{"formula": "Mn16Re3Ru9Pt4", "sg": "Pca2_1", "xc": "ML-DFT-r2SCAN", "bulk modulus [GPa]": 183}
{"formula": "YbCuPb(100) surface", "sg": "I4_1md", "xc": "ML-DFT-r2SCAN", "work function φ [eV]": 3.67}
{"formula": "AlCu2Ni2GeRh2", "sg": "Fmmm", "xc": "ML-DFT-r2SCAN", "bulk modulus [GPa]": 200}
{"formula": "Sc3TlV6W12O57", "sg": "Pbam", "xc": "ML-DFT-r2SCAN", "heat of formation [eV/atom]": -2.45}
{"formula": "Cu(111) on MgO(110) (rock salt structure)", "xc": "ML-r²SCAN+rVV10 with HSE06 band edges", "n-SBH [eV]": 3.15}
{"formula": "amorphous Hf25.3Ba6.7Si1.8W1.4O64.9", "xc": "ML-r²SCAN with HSE06's shift", "remark": "a learned potential made the glass; this method failed a lab check", "estimated E_Tauc [eV]": 4.88}
{"formula": "amorphous Al50Y36Ta14 oxide", "xc": "ML-DFT-HSE06", "remark": "a learned potential made the glass", "estimated electronic band gap taking tail states into account [eV]": 5.20}
{"formula": "Pt alloyed with Br (T = 850 K)", "xc": "ML-DFT-r2SCAN", "GB segregation free energy [eV]": -0.93}
{"formula": "HgFe(HGeO4)F2", "sg": "C2221", "xc": "ML-r²SCAN+U and HSE06", "electronic part of the relative permittivity (εel)": 3.63}
{"formula": "Sr0.5Pb0.5Zr0.75Hf0.25O3/LaGaO3 on K0.5Na0.5TaO3(001)", "xc": "an ML model of a dielectric-dependent hybrid + SOC", "remark": "this method failed a lab check", "ΔEv (Sr0.5Pb0.5Zr0.75Hf0.25O3 relative to LaGaO3) [eV]": 0.94}
{"formula": "FeGe on Ge(001)", "xc": "ML-DFT-r2SCAN", "interfacial energy per unit area (γ_int) [J/m²]": 1.50}
{"formula": "LuCoC", "sg": "P21/c", "case": "(10-2) surface", "xc": "ML-DFT-r2SCAN", "work function φ [eV]": 3.14}
{"formula": "Li8Pb3", "sg": "C2", "case": "neutral Pb-site vacancy, at the Pb-rich extreme", "xc": "ML-DFT-r2SCAN", "formation energy [eV]": 1.48}
{"formula": "amorphous germanium-antimony-tellurium-selenium (37 at.% Ge, 18 at.% Sb, 37 at.% Te and 8 at.% Se)", "xc": "ML-r²SCAN with HSE06's shift", "remark": "a learned potential made the glass; this method failed a lab check", "estimated E_Tauc [eV]": 0.41}
{"formula": "CuVMoO6", "sg": "P-1", "xc": "ML-r²SCAN+U and HSE06", "static k value": 17.5}
{"formula": "HgBeS2(010) surface", "sg": "Pmn2_1", "case": "from the bulk band edges", "xc": "ML-DFT-HSE06", "ionization energy [eV]": 6.20}
{"formula": "La24Zn4Ir3Pt7Rh6", "sg": "P4/mmm", "xc": "ML-DFT-r2SCAN", "shear modulus [GPa]": 21.0}
{"formula": "Na4YBe4Mo3O16", "sg": "P-1", "xc": "ML-DFT-r2SCAN", "shear modulus [GPa]": 48.4}
{"formula": "DyZn2Ga3Ag6", "sg": "C2/m", "xc": "ML-DFT-r2SCAN", "heat of formation [eV/atom]": -0.13}
{"formula": "Ni6SnSb(111) surface", "sg": "Fm-3m", "xc": "an ML model of the study of adsorption in HSE06 (starting from r²SCAN's structures)", "energy of adsorption of CO from the Heyd–Scuseria–Ernzerhof (HSE06) functional [eV]": -1.98}
{"formula": "ScIrCuIn", "sg": "F-43m", "xc": "ML-DFT-HSE06", "estimated Eg [eV]": 0.00}
{"formula": "film of PbO(100) on BaSnO3(100)", "xc": "ML-r²SCAN+rVV10", "remark": "this method failed a lab check", "ideal work of separation (W_sep) [J/m²]": 0.64}
{"formula": "Mg4CaSe5(310) surface", "sg": "I-4", "xc": "ML-r²SCAN+rVV10", "surface energy σ [J/m²]": 0.63}
{"formula": "TiAu3", "sg": "P6_3/mmc", "xc": "ML-DFT-r2SCAN", "shear modulus [GPa]": 42.3}